Surrogate-model predictions for materials that may not exist (not calculations).

Formula & Symmetry & Functional & Longitudinal sound speed [km/s] \\
\hline
KBiP₂S₇ & P2₁/c, monoclinic & ML-r2SCAN+rVV10 & 3.3 \\
TiMn8FePd27Au3 & Pm & ML-r²SCAN & 4.6 \\
MgZnSi & Pnma, orthorhombic & ML-r²SCAN & 5.5 \\
Zn₁₆In₃Co₃SiRh₉ & Im3̄m, cubic & ML-r²SCAN & 5.0 \\
ZrPdAl & Fd-3m & ML-r²SCAN & 5.6 \\
Co₆AlO₈ & Fm3̄m, cubic & ML-r²SCAN & 7.2 \\
Ta₃Sb₇ & Im3̄m, cubic & ML-r²SCAN & 4.4 \\
ScMn3PdRh3 & R3m & ML-r²SCAN & 5.3 \\
Tl₃Bi₄RhS₇ & P2₁/c, monoclinic & ML-r²SCAN & 2.8 \\
Cd₂AlAsO & P2₁/m, monoclinic & ML-r2SCAN+rVV10 & 4.0 \\
TiPd6Ni & P4/mmm & ML-r²SCAN & 5.1 \\
LaAlZn₂ & R3̄m, rhombohedral & ML-r²SCAN & 4.6 \\
La₄Au₃Ga & Pmm2, orthorhombic & ML-r²SCAN & 3.0 \\
CsLi₃IrIO₇ & R3̄, rhombohedral & ML-r²SCAN & 4.1 \\
Y₃Au₃PdCuGa & P6̄, hexagonal & ML-r²SCAN & 3.8 \\
YGaZnAl & Pm & ML-r²SCAN & 5.3 \\
MgInSe & P4/nmm, tetragonal & ML-r²SCAN & 3.8 \\
TiTa₂W₅Hg & P4/nmm, tetragonal & ML-r²SCAN & 4.2 \\
SmAg4Cd & F-43m & ML-r²SCAN & 3.7 \\
P5Bi2 & C2/m & ML-r²SCAN & 3.4 \\
FeCo₂IrN & P4/mmm, tetragonal & ML-r²SCAN & 5.9 \\
NbPd₅B & P4/mmm, tetragonal & ML-r²SCAN & 5.4 \\
Au4Al3Sn3 & P3m1 & ML-r²SCAN & 3.6 \\
BaAl2Te4 & Cccm & ML-r2SCAN+rVV10 & 3.2 \\
BiPd₂Si & Pnma, orthorhombic & ML-r²SCAN & 3.9 \\
La₆B₂Sb₁₂Ir₁₁Au₄ & P4̄m2, tetragonal & ML-r²SCAN & 4.0 \\
Na2TiOS2 & P21/c & ML-r²SCAN & 4.9 \\
La₃Be₂ZnFe₁₂As₃₈ & Im3̄, cubic & ML-r²SCAN & 5.5 \\
CoIr₃Se₈ & R3̄m, rhombohedral & ML-r2SCAN+rVV10 & 3.1 \\
BaMn₂V₂GeTe₂Pt & P4/mmm, tetragonal & ML-r2SCAN+rVV10 & 3.6 \\
Zr₃Sc₃CoTeS & Pm, monoclinic & ML-r²SCAN & 5.5 \\
Ca₂RhSnY₄ & Amm2, orthorhombic & ML-r2SCAN+rVV10 & 4.1 \\